{"compound": "P4/mmm FePt(001) on I-42d MgGeP2(001)", "method": "ML-r2SCAN+rVV10 with HSE06 band edges", "remark": "this method failed a lab check", "n-type Schottky barrier [eV]": 1.23}
{"compound": "orthorhombic CrB(111) on top of rhombohedral MgTiO3(01-12)", "method": "ML-r2SCAN+rVV10 with HSE06 band edges", "remark": "this method failed a lab check", "n-type Schottky barrier [eV]": 1.39}
{"compound": "P42/mnm IrO2(101) on Fm-3m SrTe(100)", "method": "ML-r2SCAN+rVV10 with HSE06 band edges", "remark": "this method failed a lab check", "n-type Schottky barrier [eV]": 1.47}
{"compound": "tetragonal Ti4O5(101) on top of rhombohedral ZnSnO3(11-20)", "method": "ML-r2SCAN+rVV10 with HSE06 band edges", "remark": "this method failed a lab check", "n-type Schottky barrier [eV]": -0.36}
{"compound": "Fm-3m Al(100) on Pnnm PtO2(100)", "method": "ML-r2SCAN+rVV10 with HSE06 band edges", "remark": "this method failed a lab check", "n-type Schottky barrier [eV]": 0.84}
{"compound": "monoclinic NbTe2(20-1) on top of cubic KH(100)", "method": "ML-r2SCAN+rVV10 with HSE06 band edges", "remark": "this method failed a lab check", "n-type Schottky barrier [eV]": 3.95}
{"compound": "hexagonal Pd2Si(10-10) on top of tetragonal ZrO2(101)", "method": "ML-r2SCAN+rVV10 with HSE06 band edges", "remark": "this method failed a lab check", "n-type Schottky barrier [eV]": 1.59}
{"compound": "hexagonal PdTe(0001) on top of cubic RbAu(100)", "method": "ML-r2SCAN+rVV10 with HSE06 band edges", "remark": "this method failed a lab check", "n-type Schottky barrier [eV]": 0.19}
{"compound": "hexagonal Ru(10-10) on top of tetragonal InGaP2(001) [zincblende (100)]", "method": "ML-r2SCAN+rVV10 with HSE06 band edges", "remark": "this method failed a lab check", "n-type Schottky barrier [eV]": 0.88}
{"compound": "cubic Mo3Ge(110) on top of rhombohedral GeSb2Te4(0001)", "method": "ML-r2SCAN+rVV10 with HSE06 band edges", "remark": "this method failed a lab check", "n-type Schottky barrier [eV]": 0.06}
{"compound": "W(110) (Im-3m) on top of trigonal AgScSe2(10-10)", "method": "ML-r2SCAN+rVV10 with HSE06 band edges", "remark": "this method failed a lab check", "n-type Schottky barrier [eV]": 0.55}
{"compound": "Pmn21 WTe2(001) on Fd-3m Bi2Sn2O7(110)", "method": "ML-r2SCAN+rVV10 with HSE06 band edges", "remark": "this method failed a lab check", "n-type Schottky barrier [eV]": 1.30}
{"compound": "Pmmn CuTe(001) on Pmc21 AlTlN2(010) [wurtzite (10-10)]", "method": "ML-r2SCAN+rVV10 with HSE06 band edges", "remark": "this method failed a lab check", "n-type Schottky barrier [eV]": 0.54}
{"compound": "Im-3m Ta(100) on F-43m AlAs(111)A", "method": "ML-r2SCAN+rVV10 with HSE06 band edges", "remark": "this method failed a lab check", "n-type Schottky barrier [eV]": 0.77}
{"compound": "rhombohedral Pd20Te7(01-12) on top of trigonal BaMg2P2(0001)", "method": "ML-r2SCAN+rVV10 with HSE06 band edges", "remark": "this method failed a lab check", "n-type Schottky barrier [eV]": 0.75}
{"compound": "trigonal Ta2N(0001) on top of orthorhombic FeP2(001), coincidence cell 3", "method": "ML-r2SCAN+rVV10 with HSE06 band edges", "remark": "this method failed a lab check", "n-type Schottky barrier [eV]": 0.80}
{"compound": "tetragonal Mo2B(001) on top of cubic ZnSe(111)A, coincidence cell 3", "method": "ML-r2SCAN+rVV10 with HSE06 band edges", "remark": "this method failed a lab check", "n-type Schottky barrier [eV]": 0.84}
{"compound": "hexagonal Re(0001) on top of trigonal Mg4Nb2O9(0001)", "method": "ML-r2SCAN+rVV10 with HSE06 band edges", "remark": "this method failed a lab check", "n-type Schottky barrier [eV]": 1.24}
{"compound": "cubic NbRh3(100) on top of tetragonal CaHBr(001)", "method": "ML-r2SCAN+rVV10 with HSE06 band edges", "remark": "this method failed a lab check", "n-type Schottky barrier [eV]": 1.37}
{"compound": "Fm-3m CoSi2(110) on Pnma SrSnO3(010)", "method": "ML-r2SCAN+rVV10 with HSE06 band edges", "remark": "this method failed a lab check", "n-type Schottky barrier [eV]": 0.56}
{"compound": "orthorhombic NiSi(111) on top of cubic ZnTe(100)", "method": "ML-r2SCAN+rVV10 with HSE06 band edges", "remark": "this method failed a lab check", "n-type Schottky barrier [eV]": 1.37}
{"compound": "cubic Cu(111) on top of rhombohedral RbSmS2(10-14)", "method": "ML-r2SCAN+rVV10 with HSE06 band edges", "remark": "this method failed a lab check; 4f levels left out", "n-type Schottky barrier [eV]": 0.69}
{"compound": "cubic Li(100) on top of tetragonal AgIn5Se8(001)", "method": "ML-r2SCAN+rVV10 with HSE06 band edges", "remark": "this method failed a lab check", "n-type Schottky barrier [eV]": 0.31}
{"compound": "monoclinic Ni3Sn4(20-1) on top of rhombohedral Al2O3(0001), coincidence cell 3", "method": "ML-r2SCAN+rVV10 with HSE06 band edges", "remark": "this method failed a lab check", "n-type Schottky barrier [eV]": 4.77}